PtAl (110) deposited on TiS3 (001) by ML-r2SCAN+rVV10 => smallest cross-interface atomic separation 2.28 Å
Na2TiSe3 (No. 12) by ML-r2SCAN+rVV10 => volume 22.0 Å3/atom